Neural-network predictions for materials that may not exist (not calculations)

* Li₄IFCl₂ (space group Pmn2₁, #31): ML-r2SCAN+rVV10 DOS effective mass md* of the conduction band 0.5 mₑ
* Ge₁₂H₁₄N₄O₄Ca (space group C2/c, #15): ML-r2SCAN with spin–orbit coupling spin splitting of the valence band 0.0 meV
* La₄CuCrMn₂F₂ (space group P6₃/mmc, #194): ML-r²SCAN modulus of elasticity 76 GPa
* Y2RhO2 (space group I4/mmm): ML-r²SCAN B/G 2.3